A fitted model's guesses for possibly hypothetical materials (not calculations)

| Formula | Theory | Remark | Result |
|---|---|---|---|
| amorphous Al58Si24Ta18 oxide | ML-HSE | a learned potential made the glass | estimated E_g including tail states 5.11 eV |
| a-GeSbS (atomic ratio Ge:Sb:S = 5:10:85) | ML-r2SCAN+D3 | a learned potential made the glass | estimated electronic gap not counting tail states 1.99 eV |
| amorphous aluminum-germanium-arsenic-sulfur (30 at.% Al, 8 at.% Ge, 5 at.% As and 57 at.% S) | ML-r2SCAN+D3 | a learned potential made the glass | estimated electronic gap not counting tail states 2.53 eV |
| amorphous (SiO$_{2}$)$_{0.925}$(La$_{2}$O$_{3}$)$_{0.075}$ | ML-r²SCAN | a learned potential made the glass | estimated E_g including tail states 4.60 eV |
| amorphous Si78Sr22 oxynitride with 22% N | ML-HSE | a learned potential made the glass | estimated E_g including tail states 4.46 eV |
| a-GeAsSe (atomic ratio Ge:As:Se = 2:10:88) | ML-r2SCAN+D3 | a learned potential made the glass | estimated electronic gap not counting tail states 1.64 eV |
| a-Si15.8Ta15.1Y5O38.4N25.6 | ML-HSE | a learned potential made the glass | estimated E_g including tail states 3.44 eV |
| amorphous Si44Al20La19Nb17 oxide | ML-HSE | a learned potential made the glass | estimated E_g including tail states 4.93 eV |
| a-TeS (atomic ratio Te:S = 27:73) | ML-HSE | a learned potential made the glass | estimated electronic gap not counting tail states 1.92 eV |
| a-GeSbTeSe (atomic ratio Ge:Sb:Te:Se = 17:42:12:29) | ML-HSE | a learned potential made the glass | estimated electronic gap not counting tail states 1.36 eV |
| a-Al23.2Sc9.2Ga7.6O60 | ML-HSE | a learned potential made the glass | estimated E_g including tail states 5.05 eV |
| a-GaSiS (atomic ratio Ga:Si:S = 14:16:70) | ML-r2SCAN+D3 | a learned potential made the glass | estimated electronic gap not counting tail states 2.28 eV |